To the reader: each result here is what a machine-learned model estimates the named functional would give, not a calculation or measurement. Some random noise has been added.

The ML-r2SCAN data give the work of separation after relaxation for the Au(001)/IrSi(011) (MnP structure) stack with H impurities at 9.4e14 cm⁻² between the layers (remark: not checked against measurements) as 0.83 J/m2.
ML-r2SCAN impurity-modified work of separation for anti-CdI2-type Ta2C(01-12) coated with Os(0001), with a sheet density of 6.6e14 N atoms per cm² at the boundary (remark: not checked against measurements): 2.8 J/m2.
We report the ML-r2SCAN+rVV10 relaxed film-substrate work of separation for the Pd(001)/rhombohedral oxyfluoride-type YOF(0001) junction incorporating 4.0e14 atoms/cm² of C (remark: this method failed a lab check: a work of adhesion's change between two substrates) as 0.5 J/m².
With the ML-r2SCAN functional, the film-substrate work of separation (including relaxation, with the impurity remaining on the surface where it is more stable) for Ce(001) on Zr-ended ZrB2(0001) (aluminium diboride structure) with 1.2e15 N atoms per square centimetre between them (remark: not checked against measurements) works out to 3.77 J/m2.
The table lists the ML-r2SCAN work of adhesion (energy per area to part the interface into relaxed surfaces, leaving the impurity where the energy is lower) for Ru(0001) on B-ended aluminium diboride-type ZrB2(0001) with 1/2 ML of C trapped beneath the film (remark: not checked against measurements) as 3.3 J/m2.
Next is Y(0001) on HfC(001) (rock salt structure) with 8.4 atoms of F per square nanometre where the two meet (remark: not checked against measurements), where ML-r2SCAN puts the relaxed adhesion energy (work per area to split the interface, minimized over which surface keeps the impurity) at 1.5 J/m².
The value we adopt for the ML-r2SCAN relaxed adhesion energy (work per area to split the interface, minimized over which surface keeps the impurity) of the Bi(0001)/PtSi(111) (MnP structure) boundary decorated with Al at a coverage of 2.00 ML (remark: not checked against measurements) is about 0.6 J/m2.
This section concerns a layer of RuAl(110) on a substrate of orthorhombic perovskite-type YAlO3(100) with N at a dose of 9.2e14 cm^-2 sandwiched between them (remark: this method failed a lab check: a work of adhesion's change between two substrates), whose work of adhesion (energy per area to part the interface into relaxed surfaces, leaving the impurity where the energy is lower) in ML-r2SCAN+rVV10 is 1.5 J/m².
The ML-r2SCAN prediction for the interfacial work of separation of Ni(001)/polar orthorhombic hafnia-type ZrO2(100) with 5.8 S atoms per square nanometre between film and substrate (remark: not checked against measurements) is about 0.10 J/m2.
ML-r2SCAN+rVV10 | the Sb(0001)/B-ended aluminium diboride-type ScB2(11-21) boundary decorated with an amount of S equivalent to 1.17 ML (remark: this method has passed no lab check, and failed one on pairs that react) | relaxed separation energy per unit area | about 0.5 J/m²
We report the ML-r2SCAN relaxed adhesion energy (work per area to split the interface, minimized over which surface keeps the impurity) for a film of Cu(111) on baddeleyite-type HfO2(111) with Cl at 4.1 atoms per nm² at the interface (remark: not checked against measurements) as about 0.2 J/m2.
Turning to an interface holding 8.8e14 atoms/cm² of P between Os(0001) and tetragonal zirconia-type ZrO2(101) (remark: this method failed a lab check: a work of adhesion's change between two substrates), the ML-r2SCAN+rVV10 relaxed work of separation (impurity left on the energetically preferred surface) amounts to about 1.1 J/m².
Using ML-r2SCAN+rVV10, we find that the relaxed adhesion energy (work per area to split the interface, minimized over which surface keeps the impurity) for the TiN(001)/zinc blende-type SiC(110) interface after the addition of Ti at a coverage of 1/3 ML (remark: this method failed its lab check) is 2.9 J/m2.
ML-r2SCAN+rVV10 relaxed separation work for the Sn(100)-on-FeSi-type CoSi(110) interface carrying O at an areal density of 13.5 nm^-2 (remark: this method has passed no lab check, and failed one on pairs that react): 1.5 J/m².
